(001) Ag2HgSnTe4 surface in I-42m
functional: ML-DFT (r2SCAN)
ΔE_ads(NH3) at the r²SCAN level: -0.50 eV